Estimated by a model fitted to DFT

Compound & Symmetry & Case & Method & Result \\
\hline
bulk 2H-WS2 & - & Sb on interstitial sites, q = -1 & ML-estimated HSE06 & long-range migration barrier 0.97 eV \\
AlN & P63mc & S_i [+2], wurtzite & ML-estimated HSE06 & migration enthalpy 1.74 eV \\
ZnS & - & Ru(i) carrying total charge 0, zinc-blende & estimated r2SCAN & rate-limiting migration barrier 1 eV \\
YF3 & - & interstitially diffusing As [+5], orthorhombic & ML-HSE06 & rate-limiting migration barrier 2.34 eV \\
LiTaO3 & - & -1 state of mobile interstitial Br, rhombohedral & estimated r2SCAN & migration enthalpy 1.03 eV \\
bixbyite Y2O3 & - & Cl_O with a neighbouring V_O carrying total charge +3 & ML-estimated HSE06 & activation energy for migration 1.5 eV \\
Cu2O & - & Pt_int(+1), cuprite & ML-r2SCAN & long-range migration barrier 0.73 eV \\
zinc-blende BAs & - & mobile interstitial Se carrying total charge 0 & ML-estimated r2SCAN & rate-limiting migration barrier 1.63 eV \\
BeO & - & Sc_Be-V_Be pair, q = -1, wurtzite & estimated r2SCAN & energy barrier for diffusion (excluding formation) 2.3 eV \\
SrTiO3 & - & substitutional F on the O sublattice diffusing with a O vacancy in the +3 charge state, tetragonal & surrogate HSE06 & diffusion barrier 0.83 eV \\
CaF2 & Fm-3m & Au migration by the interstitial mechanism, fluorite-type, charge -1 & ML-estimated r2SCAN & migration enthalpy 1.19 eV \\
germanium & - & C_int, q = +2 & surrogate r2SCAN & rate-limiting migration barrier 0.69 eV \\
Al & - & Al-site H with an adjacent Al vacancy, fcc & ML-r2SCAN & hopping barrier for long-range diffusion 0.9 eV \\
Si2N2O & Cmc21 & vacancy-mediated Cl_N (V_N partner) carrying total charge +3, orthorhombic & estimated r2SCAN & migration barrier 4.38 eV \\
TiC & - & Mg_Ti bound to a nearest-neighbour Ti vacancy, rock-salt & ML-predicted r2SCAN & migration barrier 4.9 eV \\
Y3Al5O12 & Ia-3d & Br hopping via vacancies, garnet, on O's site, paired with a vacancy of O, charge +1 & ML-r2SCAN & migration enthalpy 3.55 eV \\
4H-SiC & - & H on Si moving with a neighbouring V_Si in the +1 charge state & surrogate HSE06 & migration barrier 4.64 eV \\
α-quartz SiO2 & - & H(i)(-1) & ML-HSE06 & rate-limiting migration barrier 0.76 eV \\
GeO2 & P42/mnm & W atom at an interstitial site with charge +1, rutile & estimated r2SCAN & kinetic barrier to long-range diffusion 1.71 eV \\
ZnO & P63mc & C migration by the vacancy mechanism, wurtzite, on O's site, paired with a vacancy of O, charge -2 & ML-estimated r2SCAN & energy barrier for diffusion (excluding formation) 2.76 eV \\
GaSb & F-43m & interstitial S diffusion, zinc-blende, charge 0 & ML-estimated r2SCAN & kinetic barrier to long-range diffusion 0.85 eV \\
GaAs & F-43m & 0 state of Pd_int, zinc-blende & ML-predicted r2SCAN & migration barrier 0.3 eV \\
bixbyite Sc2O3 & - & As(i) carrying total charge +5 & ML-estimated HSE06 & migration barrier 2.25 eV \\
ZrO2 & - & Mn interstitial, q = +3, tetragonal & ML-predicted r2SCAN & hopping barrier for long-range diffusion 1.72 eV \\